* beta-strontium imide, Sr-site Au (AuSr), defect formation energy minimized over growth conditions: ML-r2SCAN with HSE06 band edges (remark: further charges may be stable) ΔHf (EF = E_VBM + Eg/2) 2.98 eV
* MgO₈Te₃ (P4₂/m), O-site F (FO): ML-r2SCAN with HSE06 band edges (remark: further charges may be stable) (0/1−) CTL above the VBM 2.68 eV
* Al₆NiO₁₂Ti(123̄2) surface (R3c), from the bulk band edges: ML-r2SCAN meta-GGA IP 6.80 eV
* C₂RuTa (R3m): ML-r2SCAN meta-GGA bare plasma frequency ωpl 4.31 eV
* GeI₂Sb₆ (Pmmm): ML-r2SCAN+rVV10 bare plasma frequency ωpl 2.45 eV
* CuN₃₆Ti₃₅ (P4/mmm): ML-r2SCAN meta-GGA bulk elastic modulus 290 GPa
* amorphous Sb15As6Se79: ML-r2SCAN+rVV10 (remark: a learned potential made the glass) energy of formation from the elements -0.01 eV atom⁻¹
* FSn (P2/m): ML-r2SCAN meta-GGA modulus of elasticity in shear 10.8 GPa
* Cu₃Au(111) bonded to In₂O₃(110) (bixbyite type): ML-r2SCAN+rVV10 with HSE06 band edges electron barrier height 0.09 eV
* Ga₄Ir₅La₂ (Fmmm): ML-r2SCAN meta-GGA bare plasma frequency ωpl 3.36 eV
* SSeZn₂ (Pccm): ML-r2SCAN meta-GGA modulus of elasticity in shear 31.1 GPa
* ZrGa4Al8 (I4/mmm): ML-r2SCAN meta-GGA predicted VBM–CBM gap 0.00 eV